# Surrogate-model predictions for known or invented materials (not calculations)

Within ML-r2SCAN, Y$_3$CuIn$_5$ (space group P6/mmm, hexagonal) is found to have a second-order elastic constant C$_{12}$ of 48 GPa.
Li$_3$Ta(O$_2$)$_4$ (space group I$\bar{4}$2m, tetragonal) (at a temperature of 300 K) was studied in ML-r2SCAN, where its lattice component of thermal conductivity (κ$_l$) equals 2.7 W m-1 K-1.
Within ML-r2SCAN, Ti$_2$Mo$_2$Ge$_2$C (space group C2/m, monoclinic) is found to have an interconnect figure of merit ρλ of 18 ×10⁻¹⁶ Ω m².
Ta$_3$VB$_8$ (space group Fmmm, orthorhombic) was studied in ML-r2SCAN, where its DOS at the Fermi level equals 0.31 per eV per atom.
Within ML-r2SCAN, Ca$_2$Nd$_3$P$_2$I$_3$O$_{19}$ (space group Cmcm, orthorhombic) is found to have a Fröhlich coupling constant α for holes of 8.
RbEuPS$_4$ (space group P2$_1$/m, monoclinic) was studied in ML-r2SCAN+rVV10 and r2SCAN, where its second-order elastic constant C$_{11}$ equals 43 GPa.
Within ML-r2SCAN, CaCo$_2$Zn$_2$Ga$_2$ (space group R$\bar{3}$m, rhombohedral) is found to have a modulus of elasticity of 114 GPa.
Within ML-r2SCAN, Sr$_7$Al$_9$Ga$_3$Au$_{12}$ (space group R3c, rhombohedral) is found to have a V/N of 22 Å³ per atom.
Within ML-r2SCAN, Ba3Cu4Si5Ag3 (space group P2/m) is found to have a modulus of elasticity of 84 GPa.
Within ML-r2SCAN, Li$_6$Zn$_3$InAs$_8$Au$_2$ (space group P6$_3$mc, hexagonal) is found to have a θ$_D$ of 250 K.
Hf$_2$Rh$_6$C (space group Fm$\bar{3}$m, cubic) was studied in ML-r2SCAN, where its cohesion energy equals 6.7 eV atom⁻¹.
Ru6P2Cu (space group C2/m) was studied in ML-r2SCAN, where its figure of merit ρλ along the optimal transport axis equals 9 ×10⁻¹⁶ Ω m².
Within ML-r2SCAN, Ca$_2$HfRuI$_6$Br$_6$ (space group C2/c, monoclinic) is found to have a ∂E$_g$/∂p of -49 meV/GPa.
P-4m2 HgCdTe2(001) [zincblende (100)] on P63/mmc SrCuAs(10-12), fit 3 was studied in ML-r2SCAN+rVV10 with HSE06 band edges, where its band offset CBM(HgCdTe$_2$) − CBM(SrCuAs) equals -1.0 eV.
Si$_2$Ir$_5$GaZn$_2$ (space group P4/mbm, tetragonal) was studied in ML-r2SCAN, where its luminous transmittance of a 10 nm thick film equals 29 %.
Ca$_4$Pt$_4$Si$_3$S (space group P$\bar{6}$m2, hexagonal) was studied in ML-r2SCAN, where its cohesion energy equals 5.2 eV atom⁻¹.